Machine-learning estimates, not calculations

P63/mmc BN(0001) on Fm-3m PbSe(110)
functional: ML-predicted r²SCAN+rVV10
work of separation W_sep: 0.3 J/m^2

CoO(100) [Fm-3m]/LaOCl(001) [P4/nmm] stack
functional: ML-predicted r²SCAN+rVV10
work of separation W_sep: 0.5 J/m^2

NbN(100) [Fm-3m]/MoO₂(001) [P4₂/mnm] stack
functional: ML-predicted r²SCAN+rVV10
work of separation W_sep: 2.1 J/m^2

Ag₃Sn(100) [Pmmn]/Pb₃O₄(110) [Pbam] stack
functional: ML-predicted r²SCAN+rVV10
remark: this method failed a lab check: work of separation
work of separation W_sep: 0.8 J/m^2

Pm-3n Nb3Te(100) on Pm-3m YZn(110)
functional: ML-predicted r²SCAN+rVV10
work of separation W_sep: 3.1 J/m^2

NbIr(110) [P4/mmm]/CdZnTe₂(001) [P-4m2] [zincblende (100)] stack
functional: ML-predicted r²SCAN+rVV10
remark: this method failed a lab check: work of separation
work of separation W_sep: 2 J/m^2

Ti₅Al₂C₃(0001) [R-3m]/TaSi₂(0001) [P6₄22] stack
functional: ML-predicted r²SCAN+rVV10
work of separation W_sep: 4.7 J/m^2

Pm-3m KNiF3(100) on Pnnm CaCl2(010)
functional: ML-predicted r²SCAN+rVV10
work of separation W_sep: 0.6 J/m^2

MgB₂(10-11) [P6/mmm]/BN(111)B [F-43m] stack
functional: ML-predicted r²SCAN+rVV10
remark: this method failed a lab check: work of separation
work of separation W_sep: 2.5 J/m^2

Ir(110) [Fm-3m]/ZnS(100) [F-43m] stack
functional: ML-predicted r²SCAN+rVV10
remark: this method failed a lab check: work of separation
work of separation W_sep: 2.3 J/m^2

Re(10-10) [P6₃/mmc]/GeO₂(100) [P4₂/mnm] stack
functional: ML-predicted r²SCAN+rVV10
remark: this method failed a lab check: work of separation
work of separation W_sep: 3.5 J/m^2

P21/m Ir4Si5(10-1) on P-3m1 ZrS2(0001)
functional: ML-predicted r²SCAN+rVV10
remark: this method failed a lab check: work of separation
work of separation W_sep: 0.9 J/m^2

ZrSi(001) [Cmcm]/ZrSi₂(001) [Cmcm] stack
functional: ML-predicted r²SCAN+rVV10
work of separation W_sep: 2.6 J/m^2

Pnma Cr3C2(001) on R-3 CaSnO3(10-14)
functional: ML-predicted r²SCAN+rVV10
remark: this method failed a lab check: work of separation
work of separation W_sep: 2.9 J/m^2

BaCu₂O₂(001) [I4₁/amd]/ThOTe(001) [P4/nmm] stack
functional: ML-predicted r²SCAN+rVV10
work of separation W_sep: 0.7 J/m^2

Fm-3m Rh(110) on F-43m LuNiSb(110)
functional: ML-predicted r²SCAN+rVV10
remark: this method failed a lab check: work of separation
work of separation W_sep: 3.4 J/m^2